Machine-learning estimates, not calculations

Compound, Functional, Remark, Result
strontium (111) coating on tantalum hemicarbide (01−12), ML-predicted r2SCAN+rVV10, "this method has passed no lab check, and failed one on pairs that react", interfacial cleavage energy 2 J m-2
titanium ditelluride (0001) covered by lead (111), ML-predicted r2SCAN+rVV10, -, work of separation (WoS) 0.6 J m-2
scandium (0001) coating on Sr-terminated strontium zirconate (101), ML-predicted r2SCAN+rVV10, this method failed a lab check: a work of adhesion's change between two substrates, interfacial cleavage energy 1.5 J m-2
HgCdTe2 (001) [zincblende (100)] covered by RbHgF3 (110), ML-predicted r2SCAN+rVV10, -, work of separation (WoS) 0.4 J m-2
actinium dihydride (111) covered by Cu3Al (021), ML-predicted r2SCAN+rVV10, -, work of separation (WoS) 1.7 J m-2
P-31m Ta2N(11-2-1) on P63/mmc TaS2(0001), ML-predicted r2SCAN+rVV10, -, work of separation (WoS) 2.3 J m-2
hafnium (0001) covered by Hf3Si2 (110), ML-predicted r2SCAN+rVV10, -, work of separation (WoS) 4 J m-2
zinc tin arsenide (110) covered by YbPd (110), ML-predicted r2SCAN+rVV10, this method failed a lab check: work of separation, work of separation (WoS) 1.9 J m-2
LaPb3 (100) covered by yttrium antimonide (100), ML-predicted r2SCAN+rVV10, -, work of separation (WoS) 1 J m-2
cobalt monoboride (210) covered by Sc5Ge3 (10-10), ML-predicted r2SCAN+rVV10, -, work of separation (WoS) 3.5 J m-2
R-3m PtCoO2(0001) on R-3m CaGa2As2(10-14), ML-predicted r2SCAN+rVV10, this method failed a lab check: work of separation, work of separation (WoS) 3.2 J m-2
zirconium digermanide (001) covered by potassium (100), ML-predicted r2SCAN+rVV10, -, work of separation (WoS) 0.8 J m-2
Cmcm TiSi2(010) on Cc Cu2GeS3(010), ML-predicted r2SCAN+rVV10, this method failed a lab check: work of separation, work of separation (WoS) 2.1 J m-2
lead sulfide (110) covered by SrNb4O6 (001), ML-predicted r2SCAN+rVV10, this method failed a lab check: work of separation, work of separation (WoS) 0.9 J m-2
cesium hexachlorostannate (110) covered by YRh2 (110), ML-predicted r2SCAN+rVV10, this method failed a lab check: work of separation, work of separation (WoS) 1.5 J m-2
lanthanum disilicate (001) covered by cadmium (10-10), ML-predicted r2SCAN+rVV10, this method failed a lab check: work of separation, work of separation (WoS) 0.6 J m-2
molybdenum disilicide (101) covered by cobalt distannide (101), ML-predicted r2SCAN+rVV10, -, work of separation (WoS) 2.5 J m-2
beryllium sulfide (110) covered by magnesium cyanamide (01-12), ML-predicted r2SCAN+rVV10, -, work of separation (WoS) 0.4 J m-2
P21/c Ca3WO6(010) on Pnma LaInO3(100), ML-predicted r2SCAN+rVV10, -, work of separation (WoS) 2.5 J m-2
Rb2Se3 (010) covered by MgCu2 (100), ML-predicted r2SCAN+rVV10, this method failed a lab check: work of separation, work of separation (WoS) 1.1 J m-2
lead iodide (0001) [4H polytype] covered by lanthanum oxyselenide (0001), ML-predicted r2SCAN+rVV10, -, work of separation (WoS) 0.2 J m-2
Fd-3m LiZn(111) on R-3m Bi4Se3(0001), ML-predicted r2SCAN+rVV10, -, work of separation (WoS) 1 J m-2
tetragonal hafnium oxide (101) covered by lanthanum oxysulfide (0001), ML-predicted r2SCAN+rVV10, -, work of separation (WoS) 1.7 J m-2
Ge4As2Te7 (0001) covered by magnesium antimonide (0001), ML-predicted r2SCAN+rVV10, -, work of separation (WoS) 0.4 J m-2
copper tungsten sulfide (001) covered by strontium oxide (100), ML-predicted r2SCAN+rVV10, -, work of separation (WoS) 0.4 J m-2
P42/mnm MgSb2O6(101) on Cmc21 Si2N2O(110), ML-predicted r2SCAN+rVV10, -, work of separation (WoS) 2.2 J m-2
molybdenum (100) covered by Yb3Si5 (10-11), ML-predicted r2SCAN+rVV10, -, work of separation (WoS) 4.1 J m-2
PtIn2 (111) covered by bismuth (0001), ML-predicted r2SCAN+rVV10, -, work of separation (WoS) 0.9 J m-2
P63/mmc Zn(0001) on I41/amd NbBO4(110), ML-predicted r2SCAN+rVV10, this method failed a lab check: work of separation, work of separation (WoS) 0.5 J m-2
P42/mnm Ti2N(110) on Pnnm CaCl2(010), ML-predicted r2SCAN+rVV10, this method failed a lab check: work of separation, work of separation (WoS) 0.8 J m-2
rhodium silicide (100) covered by MgAg (100), ML-predicted r2SCAN+rVV10, -, work of separation (WoS) 2.5 J m-2
Mn2Au (001) covered by β-W (100), ML-predicted r2SCAN+rVV10, -, work of separation (WoS) 4.6 J m-2